Estimated by a model fitted to DFT

{"formula": "body-centered cubic W(100)/orthorhombic AlInN2(010) [wurtzite (10-10)] stack", "xc": "ML-r2SCAN+rVV10", "remark": "this method failed a lab check: work of separation", "W_sep [J/m2]": 3.56}
{"formula": "Pnma PtSi(101) on Pnma Sr2Sn(001)", "xc": "ML-r2SCAN+rVV10", "remark": "this method failed a lab check: work of separation", "W_sep [J/m2]": 1.87}
{"formula": "body-centered cubic Ta(100)/tetragonal Zr9S2(001) stack", "xc": "ML-r2SCAN+rVV10", "W_sep [J/m2]": 3.85}
{"formula": "hexagonal Sr(0001)/tetragonal WSi2(101) stack", "xc": "ML-r2SCAN+rVV10", "W_sep [J/m2]": 2.25}
{"formula": "Im-3m Li(100) on P63mc MgTe(11-20)", "xc": "ML-r2SCAN+rVV10", "remark": "this method failed a lab check: work of separation", "W_sep [J/m2]": 0.78}
{"formula": "TaN(11-20) (P-6m2)/rhombohedral KLuS2(0001) stack", "xc": "ML-r2SCAN+rVV10", "remark": "this method failed a lab check: work of separation", "W_sep [J/m2]": 0.3}
{"formula": "body-centered cubic Li(110)/rhombohedral AlF3(01-12) stack", "xc": "ML-r2SCAN+rVV10", "remark": "this method failed a lab check: work of separation", "W_sep [J/m2]": 1.05}
{"formula": "full-Heusler Co2MnGe(110)/hexagonal Hf(0001) stack", "xc": "ML-r2SCAN+rVV10", "W_sep [J/m2]": 4.47}
{"formula": "tetragonal WSi2(001)/cubic RuSi(110) stack", "xc": "ML-r2SCAN+rVV10", "remark": "this method failed a lab check: work of separation", "W_sep [J/m2]": 3.82}
{"formula": "Tl(0001)/LaOCl(001) (matlockite structure)", "xc": "ML-r2SCAN+rVV10", "remark": "this method failed a lab check: a work of adhesion's change between two substrates", "W_sep [J/m2]": 0.34}
{"formula": "Tl(0001)/TiSi2(111) (C49 structure)", "xc": "ML-r2SCAN+rVV10", "remark": "this method has passed no lab check, and failed one on pairs that react", "W_sep [J/m2]": 1.15}
{"formula": "tetragonal CuAl2(101)/orthorhombic VB(010) stack", "xc": "ML-r2SCAN+rVV10", "W_sep [J/m2]": 4.02}
{"formula": "hexagonal Sr(10-10)/hexagonal LaCu2(0001) stack", "xc": "ML-r2SCAN+rVV10", "W_sep [J/m2]": 2.22}
{"formula": "cubic HoTl(110)/B1 MgO(100) stack", "xc": "ML-r2SCAN+rVV10", "remark": "this method failed a lab check: work of separation", "W_sep [J/m2]": 0.76}
{"formula": "C15 PrPt2(100)/hexagonal TaS2(0001) stack", "xc": "ML-r2SCAN+rVV10", "W_sep [J/m2]": 1.97}
{"formula": "Cmcm TiSi2(021) on Fm-3m Ca(111)", "xc": "ML-r2SCAN+rVV10", "W_sep [J/m2]": 2.27}
{"formula": "orthorhombic SrHfO3(001)/rhombohedral RbTmO2(0001) stack", "xc": "ML-r2SCAN+rVV10", "W_sep [J/m2]": 0.28}
{"formula": "rhombohedral NaYS2(0001)/hexagonal PbI2(0001) stack", "xc": "ML-r2SCAN+rVV10", "W_sep [J/m2]": 0.26}
{"formula": "cubic GaAs(110)/antifluorite K2Te(111) stack", "xc": "ML-r2SCAN+rVV10", "W_sep [J/m2]": 0.22}
{"formula": "L12 ScRh3(100)/GdFeO3-type SrRuO3(010) stack", "xc": "ML-r2SCAN+rVV10", "W_sep [J/m2]": 4.21}
{"formula": "tetragonal NbPd3(001)/WC-type ZrTe(11-20) stack", "xc": "ML-r2SCAN+rVV10", "W_sep [J/m2]": 2.61}
{"formula": "orthorhombic ZnSb(010)/rhombohedral Ba3Nb2O8(01-12) stack", "xc": "ML-r2SCAN+rVV10", "W_sep [J/m2]": 0.68}
{"formula": "cubic HfRu(111)/hexagonal TaSi2(10-11) stack", "xc": "ML-r2SCAN+rVV10", "W_sep [J/m2]": 5.04}
{"formula": "Ibam Ti6Ge5(110) on P4/mmm MnPd(110)", "xc": "ML-r2SCAN+rVV10", "W_sep [J/m2]": 3.2}
{"formula": "Fm-3m Rb2Se(110) on Ia-3 La2O3(110)", "xc": "ML-r2SCAN+rVV10", "W_sep [J/m2]": 0.76}
{"formula": "I-4 Ni3P(110) on Fm-3m InTe(110)", "xc": "ML-r2SCAN+rVV10", "W_sep [J/m2]": 1.46}
{"formula": "rhombohedral Y2C(10-14)/rhombohedral Ni3Se2(10-11) stack", "xc": "ML-r2SCAN+rVV10", "W_sep [J/m2]": 2.22}
{"formula": "Ag(111)/LiYF4(101) (scheelite structure)", "xc": "ML-r2SCAN+rVV10", "remark": "this method failed a lab check: a work of adhesion's change between two substrates", "W_sep [J/m2]": 0.39}
{"formula": "cubic TaIr3(100)/tetragonal TiAl3(101) stack", "xc": "ML-r2SCAN+rVV10", "W_sep [J/m2]": 5.01}
{"formula": "P42/mnm IrO2(100) on R-3m Bi2Te3(0001)", "xc": "ML-r2SCAN+rVV10", "remark": "this method failed a lab check: work of separation", "W_sep [J/m2]": 0.46}
{"formula": "monoclinic MoTe2(001)/hexagonal LaGa2(10-12) stack", "xc": "ML-r2SCAN+rVV10", "W_sep [J/m2]": 1.13}
{"formula": "orthorhombic BiVO4(010)/orthorhombic AlGaN2(100) [wurtzite (11-20)] stack", "xc": "ML-r2SCAN+rVV10", "W_sep [J/m2]": 2.22}